| compound | space group | method | bulk elastic modulus [GPa] |
|---|---|---|---|
| TlWO3 | Fm-3m, #225 | ML-r2SCAN+rVV10 | 202 |
| V3AlPt8 | Fmmm, #69 | ML-r²SCAN | 234 |
| Y4Th2Al5Ga10B12 | Pmma, #51 | ML-r²SCAN | 124 |
| Cu9Mn3Ga8O24 | P1 | ML-r2SCAN+U | 153 |
| Cd2(BF4)F3 | P-1 | ML-r2SCAN+rVV10 | 48.9 |
| Ca9V4Fe2Pt9 | I4/mmm, #139 | ML-r²SCAN | 77 |
| TiCu5Os2 | P4/mmm | ML-r²SCAN | 205 |
| ScAg13Pd3Pt3 | I4/mmm, #139 | ML-r²SCAN | 133 |
| K2PdSe2 | Immm, #71 | ML-r2SCAN+rVV10 | 34.7 |
| YHf2FeB4Ir3 | Pmn21 | ML-r²SCAN | 229 |
| Li4Ti6Ni3Sn5O26 | P3m1, #156 | ML-r2SCAN+U | 145 |
| W4Ir5Ga | P4/mmm, #123 | ML-r²SCAN | 330 |
| Y3NiBO7 | P6_3, #173 | ML-r2SCAN+U | 154 |
| NbFe2Pd9 | P4/mmm, #123 | ML-r²SCAN | 192 |
| CaTlSb5 | P21 | ML-r2SCAN+rVV10 | 29.1 |
| In2GaF5 | P4/mmm, #123 | ML-r²SCAN | 27.9 |
| In2GaN3 | Cmc21 | ML-PBEsol | 155 |
| Ti9Lu3Sn3C8As3 | Pm, #6 | ML-PBEsol | 125 |
| AgScMn2Te4 | R3m, #160 | ML-r²SCAN | 48.6 |
| Sr7CaGa6Sn2 | P4mm, #99 | ML-r²SCAN | 32.9 |
| AuSnPSe3 | P-1, #2 | ML-r2SCAN+rVV10 | 23.0 |
| Hf5ScMn2C2N6 | Immm, #71 | ML-r²SCAN | 236 |
| La2Mg3Ni | P6/mmm, #191 | ML-r²SCAN | 42.0 |
| CeGdSn7P14Pb7S45 | P2_1, #4 | ML-r2SCAN+rVV10 | 26.4 |